Formula	Symmetry	Case	Functional	Remark	Result
hexagonal Zr5Al3C(0001) deposited on half-Heusler TmNiSb(100)	-	-	ML-r²SCAN+rVV10 with HSE06 band edges	this method failed a lab check; 4f levels left out	n-SBH 0.19 eV
orthorhombic ordered Ga0.5Al0.5O	Ima2	at T = 300 K	ML-r2SCAN	-	lattice thermal conductivity κ_pure of isotopically pure material 8.8 W/(m·K)
c-BN(110)–ZrRu interface	-	-	ML-r²SCAN with HSE06 band edges	this method failed a lab check	n-SBH 2.91 eV
monoclinic BaYKTe3	P2_1/m	-	ML-r²SCAN+rVV10	-	electron band mass 0.49 m_0
melt-quenched amorphous SiTeS (atomic ratio Si:Te:S = 36:44:20)	-	-	ML-r²SCAN+rVV10	a learned potential made the glass	volumetric mass density 3.62 g/cm³
Zn0.4375Mg0.5625S0.5625Te0.4375/In0.375Al0.625As0.4375Sb0.5625 heterojunction, coherently strained to (110)-oriented InAs	-	-	ML-HSE06+SOC	this method failed a lab check	CBO (In0.375Al0.625As0.4375Sb0.5625 relative to Zn0.4375Mg0.5625S0.5625Te0.4375) 0.11 eV
β-Ga2O3/β-(AlxGa1−x)2O3 (x = 0.75) heterojunction, coherently strained to (010)-oriented β-In1.25Ga0.75O3	-	-	an ML model of a dielectric-dependent hybrid+SOC	this method failed a lab check	VBO (β-Ga2O3 relative to β-Al1.5Ga0.5O3) 0.19 eV
monoclinic Sn3GeAs4O12F4	P2_1/c	-	ML-r²SCAN and r²SCAN+rVV10	-	low-frequency dielectric constant 9.1
GaN(10-10)–Sc3CoC4 interface	-	-	ML-r2SCAN	-	interfacial energy per unit area (γ_int) 0.73 J/m2
La0.8Rh0.2O1.5 in contact with GaN	-	-	ML-r²SCAN with hybrid band edges	a learned potential made the glass; this method failed a lab check	conduction-edge offset (La0.8Rh0.2O1.5 relative to GaN) 1.18 eV
hexagonal Ni2BeB3	P6_3/mmc	boron interstitial migration, path: the easiest	ML-r²SCAN on a learned potential's paths	-	activation energy for migration 0.83 eV
C in Al at 500 K	-	-	ML-r2SCAN	-	Gibbs free energy of grain boundary segregation -0.49 eV
melt-quenched amorphous Hf–Zr–La–O–N (21.3 at.% Hf, 12.2 at.% Zr, 4.6 at.% La, 37.7 at.% O and 24.1 at.% N)	-	-	ML-r²SCAN+rVV10	a learned potential made the glass	volumetric mass density 8.03 g/cm³
melt-quenched amorphous Si–Al–Ti–O (22.1 at.% Si, 10.9 at.% Al, 2.1 at.% Ti and 64.9 at.% O)	-	-	ML-r2SCAN	a learned potential made the glass	E_form -2.97 eV per atom
cubic Na2S(111) grown on orthorhombic InBr(010)	-	-	ML-r²SCAN+rVV10 with HSE06 band edges	-	VBO (Na2S relative to InBr) -1.28 eV
Pd	Fm-3m	dilute Cu solute	ML-r2SCAN	-	solution energy referenced to the solute's elemental chemical potential -0.19 eV